Machine-learning estimates, not calculations

| crystal | method | remark | work of separation [J/m²] |
|---|---|---|---|
| TaS₃(101̄)/VRh₃(110) junction | ML-predicted r2SCAN+rVV10 | - | 2 |
| P6/mmm YB2(10-11) on F-43m YPtSb(110) | ML-predicted r2SCAN+rVV10 | this method failed a lab check: work of separation | 2 |
| Nb₃Pt(111)/cubic ZrO₂(111) junction | ML-predicted r2SCAN+rVV10 | this method failed a lab check: work of separation | 2.1 |
| Pm-3m LaB6(111) on R-3m Al4C3(0001) | ML-predicted r2SCAN+rVV10 | this method failed a lab check: work of separation | 0.9 |
| YOF(011̄2)/trigonal La₂O₃(0001) junction | ML-predicted r2SCAN+rVV10 | - | 2 |
| Bi₂Ru₂O₇(100)/MgSc₂S₄(100) junction | ML-predicted r2SCAN+rVV10 | this method failed a lab check: work of separation | 1.1 |
| YbPd(111)/Hf₅Al₃N(0001) junction | ML-predicted r2SCAN+rVV10 | - | 3.9 |
| P63/mmc Ti(10-10) on P21/m In6S7(001) | ML-predicted r2SCAN+rVV10 | this method failed a lab check: work of separation | 3.5 |
| VB(010)/CaTe(100) junction | ML-predicted r2SCAN+rVV10 | this method failed a lab check: work of separation | 1.4 |
| Al(111) on Ta2C(01−11) (anti-CdI2 structure) | ML-predicted r2SCAN+rVV10 | this method has passed no lab check, and failed one on pairs that react | 3 |
| ZnSnP₂(110)/InS(100) junction | ML-predicted r2SCAN+rVV10 | - | 0.6 |
| TaC(100)/Ca₂PI(101̄4) junction | ML-predicted r2SCAN+rVV10 | this method failed a lab check: work of separation | 0.7 |
| Ca(100)/Co₂Al₉(001) junction | ML-predicted r2SCAN+rVV10 | - | 1.9 |
| MoGe₂(100)/Tc(101̄0) junction | ML-predicted r2SCAN+rVV10 | - | 3.9 |
| LuIr₂(111)/Ti₂O₃(0001) junction | ML-predicted r2SCAN+rVV10 | - | 3.7 |
| LaTe(100)/MoC(101̄0) junction | ML-predicted r2SCAN+rVV10 | - | 2.5 |
| Ni₃P(110)/KMgF₃(100) junction | ML-predicted r2SCAN+rVV10 | this method failed a lab check: work of separation | 0.5 |
| R3m Sb2TeSe2(0001) on Cmcm TlI(010) | ML-predicted r2SCAN+rVV10 | - | 0.3 |
| Pd₃Te₂(110)/NdS(100) junction | ML-predicted r2SCAN+rVV10 | - | 1.5 |
| DyH₂(111)/Zr₂Ni(101) junction | ML-predicted r2SCAN+rVV10 | - | 2.1 |
| Cu₃VSe₄(110)/NdGaO₃(001) junction | ML-predicted r2SCAN+rVV10 | - | 1 |
| TaO₂(110)/OsP₂(010) junction | ML-predicted r2SCAN+rVV10 | this method failed a lab check: work of separation | 1.9 |
| HfRu(111)/Sm₂O₂Te(101) junction | ML-predicted r2SCAN+rVV10 | this method failed a lab check: work of separation | 2 |
| P63/mmc Be(0001) on Fm-3m LaN(100) | ML-predicted r2SCAN+rVV10 | this method failed a lab check: work of separation | 1.7 |